According to an ML model of a dielectric-dependent hybrid with spin–orbit coupling, the β-Al1.25In0.25Ga0.5O3–β-Al0.75Ga1.25O3 heterointerface, coherently strained to (001)-oriented β-Al0.75In0.5Ga0.75O3 (remark: this method failed a lab check) has a conduction-band offset (β-Al0.75Ga1.25O3 minus β-Al1.25In0.25Ga0.5O3) of -0.1 eV.
According to an ML model of a dielectric-dependent hybrid with spin–orbit coupling, the β-Al0.75In0.5Ga0.75O3–β-Al1.5In0.5O3 heterointerface, coherently strained to (010)-oriented β-Al0.75Ga1.25O3 (remark: this method failed a lab check) has a conduction-band offset (β-Al1.5In0.5O3 minus β-Al0.75In0.5Ga0.75O3) of 0.9 eV.
At the ML model of a dielectric-dependent hybrid with spin–orbit coupling level, BaSnO3/BaTi0.75Ge0.25O3 on Sr0.5Pb0.5SnO3(001) (remark: this method failed a lab check) shows a conduction-band offset (BaTi0.75Ge0.25O3 minus BaSnO3) of 0.6 eV.
According to an ML model of a dielectric-dependent hybrid with spin–orbit coupling, the PbHfO3–SrHfO3 heterointerface, coherently strained to (001)-oriented KNbO3 (remark: this method failed a lab check) has a conduction-band offset (SrHfO3 minus PbHfO3) of 2.2 eV.
According to an ML model of a dielectric-dependent hybrid with spin–orbit coupling, β-Al1.5In0.5O3/β-AlIn0.5Ga0.5O3 on β-Al0.75Ga1.25O3(−201) (remark: this method failed a lab check) has a conduction-band offset (β-AlIn0.5Ga0.5O3 minus β-Al1.5In0.5O3) of -0.7 eV.
According to an ML model of a dielectric-dependent hybrid with spin–orbit coupling, the Sr0.5Pb0.5HfO3–YGa0.25Lu0.75O3 heterointerface, coherently strained to (001)-oriented KTaO3 (remark: this method failed a lab check) has a conduction-band offset (YGa0.25Lu0.75O3 minus Sr0.5Pb0.5HfO3) of 1.8 eV.
According to an ML model of a dielectric-dependent hybrid with spin–orbit coupling, the SrZr0.25Ti0.75O3–Ba0.5Sr0.5Hf0.25Ti0.75O3 heterointerface, coherently strained to (001)-oriented LaScO3 (remark: this method failed a lab check) has a conduction-band offset (Ba0.5Sr0.5Hf0.25Ti0.75O3 minus SrZr0.25Ti0.75O3) of -0.1 eV.
According to an ML model of a dielectric-dependent hybrid with spin–orbit coupling, β-In0.5Ga1.5O3/β-Al0.25In0.25Ga1.5O3 on β-Al1.25Ga0.75O3(−201) (remark: this method failed a lab check) has a conduction-band offset (β-Al0.25In0.25Ga1.5O3 minus β-In0.5Ga1.5O3) of 0.3 eV.